Machine-learning estimates, not calculations

crystal & symmetry & case & method & remark & result \\
\hline
monoclinic HfO2 & P21/c & Al on Hf's site next to Lu on Hf's site & ML-HSE06 & shallow levels aren't counted & ε(0/-2) referenced to the valence band edge 1.43 eV \\
α-quartz SiO2 & - & Be at an interstitial site in the first coordination shell of the H_i defect & ML-HSE06 & shallow levels aren't counted & +3/+1 thermodynamic level (from VBM) 2.16 eV \\
Si2N2O & Cmc21 & S on O's site next to interstitial K & surrogate HSE06 & shallow levels aren't counted & transition level above valence band (+2/+1) 0.13 eV \\
β-Si3N4 & - & first-neighbour pair formed by Sc at a site normally held by Si and a single Sb atom replacing Si & ML-HSE06 & - & complex binding energy for total charge +1 0.23 eV \\
Hf0.5Zr0.5O2 in hafnia's polar orthorhombic form, with Hf and Zr in alternate (001) planes & - & substitutional Sb on the Hf sublattice beside substitutional B on the Hf sublattice & surrogate HSE06 & - & binding energy (positive if they attract) (B_Hf(+1) + Sb_Hf(+1) → B_Hf–Sb_Hf(+2)) 0.32 eV \\
CuAu-I ordered InGaAs2 & - & C on Ga's site next to interstitial H, an ordered alloy & ML-HSE06 & - & binding energy of the complex formed via C_Ga(+1) + H_i(+1) → C_Ga–H_i(+2) 0.55 eV \\
alpha-Al2O3 & - & nearest-neighbour configuration of an extra H atom between lattice sites and Li substituting for Al & estimated HSE06 & - & pair binding energy at total charge +2 0.62 eV \\
4H-SiC & - & Sb on C's site next to interstitial Ni & ML-HSE06 & - & binding energy with the Fermi level at the valence band's top -0.36 eV \\